Output of a DFT surrogate for real and hypothetical materials (not simulated directly)

Calculations on the (001) face of HfZrCuGe4 in No. 63 with ML-DFT-r2SCAN yield a work function of 4.39 eV.